Calculated results with some random noise added

Crystal; Space group; System; Theory; Remark; Result
4H-SiC; P63mc; Sc occupying one Si site with Cl occupying one C site as its nearest neighbour; approximate HSE06; -; binding energy of the complex formed via Cl_C(0) + Sc_Si(-1) → Cl_C–Sc_Si(-1) 1.11 eV
diamond-cubic Ge; -; complex of Ga substituting for Ge and an In atom occupying a Ge site; approximate HSE06; -; energy of the -1/-2 transition above the valence band top 0.35 eV
β-Ga2O3; -; substitutional N on the O site in the first coordination shell of a single Li atom replacing Ga; approximate HSE06; "Li_Ga–N_O(+5) has rearranged away from the named sites; the host may rearrange around Li_Ga–N_O(+5); Li_Ga–N_O(+5) may not be converged"; reaction energy gain for Li_Ga(+1) + N_O(+4) → Li_Ga–N_O(+5) 3.89 eV
BN; F-43m; interstitial Mn diffusion, zinc-blende, charge 0, unpaired electrons: 1; approximate HSE06; "If the spin changes on the way, to 3 unpaired electrons, the barrier in r2SCAN could be as low as 1.60 eV; If the spin changes on the way, to 3 unpaired electrons, the barrier in HSE06 could be as low as 1.38 eV"; long-range migration barrier (in all three dimensions) 1.84 eV